Machine-learning estimates, not calculations

[ML-HSE06] θ-Al2O3, S_O-F_i complex: binding energy for E_F pinned at the conduction band's bottom = 0.39 eV
[ML-estimated HSE06] monoclinic ZrO2 (P21/c), Ca on Zr's site next to In on Zr's site (remark: shallow levels aren't counted): 0/-1 charge-state transition energy above the VBM = 0.84 eV
[ML-estimated HSE06] zinc-blende SiGe, Bi_Si-H_i complex, an ordered alloy (remark: shallow levels aren't counted): distance of the +2/0 level below the conduction band = 1.08 eV
[surrogate HSE06] cuprite Cu2O, complex of a Br_O substitution and a C_i interstitial: neutral-state association energy = 0.74 eV
[estimated HSE06] β-SiC, complex of substitutional fluorine on the carbon sublattice and indium on the silicon site: binding energy for all-neutral constituents = 3.78 eV
[estimated r2SCAN] InGaAs2, Cr in interstitial configuration in the +2 charge state, ordered zinc-blende: migration barrier = 0.61 eV
[estimated r2SCAN] InGaZnO4, interstitial Ti carrying total charge +2, ordered crystalline: migration energy = 1.08 eV
[ML-estimated HSE06] zinc-blende BN, interstitial H next to interstitial K (remark: shallow levels aren't counted): depth of the +2/0 level below the CBM = 2.65 eV
[estimated HSE06] rock-salt MgO, Be occupying one Mg site directly beside Y occupying one Mg site: complex binding energy for total charge +2 = -0.04 eV
[estimated HSE06] ZB InP, gallium at a phosphorus site paired with a manganese interstitial: neutral complex dissociation energy = 1.54 eV
[ML-HSE06] polar orthorhombic HfO2, Cu on the Hf site next to Lu at a Hf site (remark: shallow levels aren't counted): +1/0 charge-state transition energy above the VBM = 0.6 eV
[ML-estimated HSE06] rhombohedral LaAlO3 (R-3c), nearest-neighbor pair of niobium in place of one lanthanum atom and a barium atom occupying an aluminum site: binding energy, neutral complex from neutral partners = 3.48 eV
[ML-estimated HSE06] diamond (C), complex of Cd substituting for C and interstitial Be: binding energy (positive if they attract) (between neutral defects) = 4.64 eV
[ML-predicted r2SCAN] GeO2 (P42/mnm), Mn on interstitial sites with charge +2, rutile: energy barrier for diffusion (excluding formation) = 0.48 eV
[ML-estimated HSE06] HfZrO4 (Pc), one Y atom in place of a host Hf atom and the Zn-on-Zr substitution side by side, an ordered alloy: binding energy with the Fermi level at mid-gap = -0.17 eV
[ML-predicted HSE06] zinc-blende GaP, one S atom in place of a host P atom directly beside the Nb-on-Ga substitution: stabilization energy of the pair in Nb_Ga(-1) + S_P(+1) → Nb_Ga–S_P(0) = 0.84 eV